According to ML-r²SCAN with spin–orbit coupling, Br5 Cl15 Li4 Se4 [I-4m2] has a spin-splitting energy ΔE (CB) of 0.1 meV.